Surrogate-model predictions for known or invented materials:

ML-r²SCAN gives the (01$\bar{1}$2) face of K$_{6}$OI$_{4}$ in #167 (from the bulk band edges) an ionization potential of 3.5 eV.

ML-HSE predicts that the (001) face of ZrBa$_{3}$O$_{5}$ in #123 (from the bulk band edges) has an ionization potential of 3.7 eV.

ML-r²SCAN gives the (011) face of magnesium orthostannate in #74 (from the bulk band edges) an ionization potential of 5.3 eV.

ML-HSE predicts that the (001) surface of Ba2Li2ThS5 in C2/m (from the bulk band edges) has an ionization potential of 5.2 eV.

ML-HSE predicts that the (112) face of calcium dicarbide in #71 (from the bulk band edges) has an ionization potential of 6.0 eV.

ML-r²SCAN+rVV10 gives the (100) face of In$_{14}$Li$_{2}$Te$_{7}$As$_{10}$ in #41 (from the bulk band edges) an ionization potential of 5.0 eV.

ML-HSE predicts that the (1$\bar{1}$2) face of NiB$_{2}$O(OH)$_{6}$·2H$_{2}$O in #2 (from the bulk band edges) has an ionization potential of 7.0 eV.

ML-HSE predicts that the (031) surface of GaAs in Pnnm (from the bulk band edges) has an ionization potential of 5.2 eV.

ML-r²SCAN predicts that the (010) surface of C8H18Si2 in P21/c (from the bulk band edges) has an ionization potential of 5.7 eV.

ML-r²SCAN+rVV10 gives the (001) face of Ba$_{5}$Sb$_{3}$F in #140 (from the bulk band edges) an ionization potential of 3.6 eV.

ML-r²SCAN predicts that the (001) face of nickel(II) pyrovanadate in #2 (from the bulk band edges) has an ionization potential of 7.1 eV.

ML-HSE gives the (010) face of orthorhombic indium orthovanadate (from the bulk band edges) an ionization potential of 10.0 eV.

ML-HSE gives the (210) face of GaBe$_{2}$CuTe$_{4}$ in #31 (from the bulk band edges) an ionization potential of 5.2 eV.

ML-HSE gives the (0001) surface of Ca10AgO2(PO4)6 in P-3 (from the bulk band edges) an ionization potential of 6.6 eV.

ML-HSE gives the (132) face of Ta$_{3}$S$_{7}$H in #65 (from the bulk band edges) an ionization potential of 6.2 eV.

ML-r²SCAN+U gives the (111) surface of SnVO(PO4) in P-1 (from the bulk band edges) an ionization potential of 5.0 eV.

ML-HSE predicts that the (110) face of CaGeAs$_{2}$ in #122 (from the bulk band edges) has an ionization potential of 4.1 eV.

ML-HSE predicts that the (20$\bar{1}$) face of SnY$_{6}$Ge$_{2}$S$_{12}$ in #1 (from the bulk band edges) has an ionization potential of 5.5 eV.

ML-r²SCAN gives the (001) face of Bi$_{3}$Ca$_{6}$P in #14 (from the bulk band edges) an ionization potential of 3.4 eV.

ML-r²SCAN+rVV10 gives the (111) face of PrTeCl in #129 (from the bulk band edges) (remark: 4f levels left out) an ionization potential of 4.7 eV.

ML-HSE gives the (0001) face of gadolinium metaborate in #188 (from the bulk band edges) an ionization potential of 7.8 eV.

ML-r²SCAN+U predicts that the (001) face of NbV$_{2}$O$_{6}$ in #136 (from the bulk band edges) has an ionization potential of 4.4 eV.

ML-HSE gives the (1$\bar{3}$1) face of NiV$_{2}$O$_{10}$Se$_{2}$ in #2 (from the bulk band edges) an ionization potential of 8.2 eV.

ML-HSE predicts that the (100) face of SnAg$_{2}$TeS$_{2}$ in #36 (from the bulk band edges) has an ionization potential of 5.7 eV.

ML-HSE predicts that the (121) face of MoP$_{2}$S$_{6}$ in #84 (from the bulk band edges) has an ionization potential of 6.2 eV.

ML-HSE predicts that the (011) face of WMn$_{2}$O$_{5}$ in #71 (from the bulk band edges) has an ionization potential of 5.7 eV.

ML-HSE predicts that the (-111) surface of C18H10Cl2N2O in P-1 (from the bulk band edges) has an ionization potential of 6.1 eV.

ML-r²SCAN predicts that the (010) face of SnSc$_{2}$O$_{5}$ in #14 (from the bulk band edges) has an ionization potential of 7.2 eV.

ML-r²SCAN gives the (111) face of IrSc$_{2}$NpO$_{8}$ in #65 (from the bulk band edges) an ionization potential of 5.8 eV.

ML-r²SCAN gives the (0001) face of AgAc$_{2}$PO$_{2}$ in #194 (from the bulk band edges) an ionization potential of 2.5 eV.

ML-r²SCAN predicts that the (11-20) surface of Sn6SiO8 in P63mc (from the bulk band edges) has an ionization potential of 5.3 eV.

ML-HSE gives the (001) face of Nb$_{2}$CaSrO$_{8}$ in #12 (from the bulk band edges) an ionization potential of 5.8 eV.